Approximate values from a learned model for known or invented materials (not first-principles results):

When Al_Ge in Ag2CdGeS4 in Pna2_1 is calculated with an ML model of the study of a defect (r2SCAN, against HSE06's band edges) (remark: further charges may be stable), the defect formation enthalpy at mid-gap E_F under the growth conditions most favourable to the defect is 0.3 eV.